Machine-learning estimates, not calculations

Task: estimate the ML-estimated r²SCAN+rVV10 result for tetragonal FePt(100) on top of cubic LaNi$_{2}$(100).
Answer: work of separation 3.63 J/m²

Task: estimate the ML-estimated r²SCAN+rVV10 result for CsCl-type PrMg(100) on top of body-centered cubic V(100).
Answer: work of separation 2.66 J/m²

Q: What does ML-estimated r²SCAN+rVV10 give for P6/mmm AlB2(10-12) on Fm-3m Co2MnSn(100)?
A: The work of separation is 4.31 J/m².

Q: What does ML-estimated r²SCAN+rVV10 give for cubic SnF$_{3}$(100) on top of orthorhombic Ba$_{2}$PdF$_{6}$(100)?
A: The work of separation is 1.06 J/m².

Task: estimate the ML-estimated r²SCAN+rVV10 result for hexagonal Tm(10-11) on top of hexagonal Mo$_{2}$GaC(0001).
Answer: work of separation 3.85 J/m²

Q: What does ML-estimated r²SCAN+rVV10 give for orthorhombic Mo$_{2}$C(101) on top of β-Co(110)?
A: The work of separation is 4.71 J/m².

Q: What does ML-estimated r²SCAN+rVV10 give for face-centered cubic Ag(111) on top of cubic Co$_{2}$MnSi(110)?
A: The work of separation is 2.58 J/m².

Task: estimate the ML-estimated r²SCAN+rVV10 result for Fd-3m TiW(110) [bcc (110)] on Pmmn Ag3Sn(001).
Answer: work of separation 2.94 J/m²